These calculated values have been blurred a little, so none is exact

1. m-ZrO2, Hf atom occupying a Zr lattice site complexed with a Ge atom occupying a Zr lattice site: approximate hybrid DFT (HSE06) Ec − ε(0/1+) 4.65 eV
2. 4H-SiC (P63mc), S on C's site next to a vacancy of C: approximate hybrid DFT (HSE06) Ec − ε(2+/3+) 2.78 eV
3. tetragonal GeO2, Ge monovacancy complexed with a F atom occupying an O lattice site: approximate hybrid DFT (HSE06) (remark: F_O–v_Ge(+1) can rearrange into a lower defect; the host may rearrange around F_O–v_Ge(+1); the host may rearrange around F_O–v_Ge(0); F_O–v_Ge can rearrange into a lower defect) Ec − ε(0/1+) 2.49 eV